Machine-learning estimates, not calculations

* hafnon (HfSiO4), Ti–Co defect pair (Ti_Hf–Co_i): surrogate HSE (remark: shallow levels aren't counted) charge-state transition level (2-/3-) under the CBM 0.32 eV
* A-La2O3, Be–Fe defect pair (Be_La–Fe_La): estimated HSE E_bind for Be_La′ + Fe_La′ → (Be_La–Fe_La)′′ (isolated defects minus complex) 0.22 eV
* ferroelectric orthorhombic HfO2, Ta–Ti defect pair (Ta_Hf–Ti_Hf): ML-HSE E_bind for Ta_Hf′ + Ti_Hf′′ → (Ta_Hf–Ti_Hf)′′′ (isolated defects minus complex) -0.1 eV
* MgO, vacancy-assisted diffusion of substitutional As on O sites, charge state +1: surrogate HSE migration barrier 3.03 eV
* 2H-MoS2, Sc–Cr defect pair (Sc_Mo–Cr_i): estimated HSE (remark: shallow levels aren't counted) charge-state transition level (0/-) referenced to the VBM 1.39 eV
* 4H-SiC, Au–F defect pair (Au_C–F_i): ML-estimated HSE (remark: shallow levels aren't counted) charge-state transition level (2-/3-) referenced to the VBM 3.14 eV
* monoclinic Ga2O3, Ca–Mn defect pair (Ca_Ga–Mn_i): ML-HSE E_bind for neutral pair from neutral constituents (isolated defects minus complex) 3.45 eV
* zinc-blende GaAs (F-43m), F on As's site next to Si on As's site: estimated HSE E_bind for F_As^{×} + Si_As′ → (F_As–Si_As)′ (isolated defects minus complex) 0.24 eV
* tetragonal rutile SnO2, Fe–Te defect pair (Fe_Sn–Te_O): ML-predicted HSE (remark: shallow levels aren't counted) charge-state transition level (6+/4+) referenced to the VBM 0.15 eV
* sapphire (Al2O3), N–Sc defect pair (N_O–Sc_Al): ML-estimated HSE E_bind for Fermi energy at the valence band edge (isolated defects minus complex) 0.35 eV
* anatase TiO2 (I41/amd), Sc on Ti's site next to a vacancy of O: ML-predicted HSE E_bind for Sc_Ti^{×} + Vac_O^{••} → (Sc_Ti–Vac_O)^{••} (isolated defects minus complex) -0.05 eV
* AlN, Ti–H defect pair (Ti_Al–H_i): ML-HSE (remark: shallow levels aren't counted) charge-state transition level (0/-) referenced to the VBM 4.36 eV
* fluorite-type CaF2, diffusion of interstitial Si, charge state 0: estimated r²SCAN migration barrier 0.8 eV
* GaSb, Ti–Mn defect pair (Ti_Ga–Mn_i): ML-predicted HSE (remark: shallow levels aren't counted) charge-state transition level (+/0) referenced to the VBM 0.67 eV
* diamond (C), S–Cu defect pair (S_C–Cu_i): estimated HSE (remark: shallow levels aren't counted) charge-state transition level (0/-) referenced to the VBM 4.47 eV
* GaN, Mn–O defect pair (Mn_Ga–O_i): estimated HSE E_bind for Fermi energy at the conduction band edge (isolated defects minus complex) -0.37 eV